Surrogate-model predictions

ML-predicted HSE06 run on m-HfO2, nearest-neighbour pair of a single Ni interstitial and the Si-on-Hf substitution (remark: shallow levels aren't counted) finished: (+2/+1) level measured from the valence band maximum = 2.28 eV